Surrogate-model predictions

According to estimated HSE06, a nearest-neighbor pair of a F atom at an interstitial site and Ti at a Zr site in zircon (ZrSiO4) (remark: shallow levels aren't counted) has a transition level for 0/-1 relative to the VBM of 1.56 eV.
According to ML-estimated HSE06, one Na atom in an interstitial position in the first coordination shell of an extra Li atom between lattice sites in diamond-cubic Ge (remark: shallow levels aren't counted) has a +2/0 level, VBM-referenced of 0.62 eV.
According to ML-estimated HSE06, Li on the Al sublattice in the first coordination shell of the C interstitial in α-Al2O3 (remark: shallow levels aren't counted) has a -2/-4 ionization level above the VBM of 6.26 eV.
According to ML-HSE06, the nearest-neighbour pair of Be at a site normally held by La and N occupying one O site in rhombohedral LaAlO3 (remark: shallow levels aren't counted) has a E(+2/-1) − E_VBM of 1.85 eV.
At the ML-HSE06 level, a complex of an As atom occupying an Y site and Zn in place of one Y atom in bixbyite Y2O3 (remark: shallow levels aren't counted) shows a +3/+2 level, VBM-referenced of 0.49 eV.
According to estimated HSE06, a nearest-neighbor pair of niobium on the gallium site and carbon at a phosphorus site in zinc-blende GaP (remark: shallow levels aren't counted) has a ε(0/-1) referenced to the valence band edge of 1.56 eV.
According to ML-predicted HSE06, a complex of a C_Ti substitution and Mg replacing a Ti atom in rutile TiO2 (remark: shallow levels aren't counted) has a -2/-4 charge-state transition energy above the VBM of 3.23 eV.
According to estimated HSE06, Li on In's site next to interstitial N in bixbyite In2O3 (remark: shallow levels aren't counted) has a ε(+2/+1) referenced to the valence band edge of 0.38 eV.
At the ML-estimated HSE06 level, K occupying one Be site next to a single Ga atom replacing Be in bromellite (BeO) (remark: shallow levels aren't counted) shows a ε(-2/-4) above the valence band maximum of 9.41 eV.
At the ML-HSE06 level, Ni at an interstitial site in the first coordination shell of the La-on-Hf substitution in polar orthorhombic HfO2 (remark: shallow levels aren't counted) shows a E(+3/+2) − E_VBM of 1.11 eV.
According to surrogate HSE06, Cu in place of one Zr atom next to a F_i interstitial in monoclinic ZrO2 (remark: shallow levels aren't counted) has a E(-1/-2) − E_VBM of 1.67 eV.
At the surrogate HSE06 level, Cd replacing a Si atom next to a P atom occupying a Si site in diamond cubic Si in Fd-3m (remark: shallow levels aren't counted) shows a ε(+1/0) referenced to the valence band edge of 0.15 eV.